Machine-learning estimates, not calculations

{"compound": "wurtzite GaN", "space_group": "P63mc", "system": "As on N's site next to La on Ga's site", "method": "ML-predicted HSE", "E_bind for EF at midgap (positive = bound) [eV]": -0.29}
{"compound": "baddeleyite (zirconia)", "system": "Sc_Zr–P_Zr complex", "method": "surrogate HSE", "E_bind for (P_Zr–Sc_Zr) (q = -4) formed from P_Zr (q = -3) + Sc_Zr (q = -1) (positive = bound) [eV]": -0.29}
{"compound": "beta-silicon carbide", "system": "v_C–F_C complex", "method": "surrogate HSE", "E_bind for neutral defects (positive = bound) [eV]": 1.78}
{"compound": "polar orthorhombic hafnium oxide", "space_group": "Pca2_1, no. 29", "system": "W_Hf–Ca_Hf complex", "method": "estimated HSE", "E_bind for (Ca_Hf–W_Hf) (q = 0) formed from Ca_Hf (q = -2) + W_Hf (q = +2) (positive = bound) [eV]": 0.98}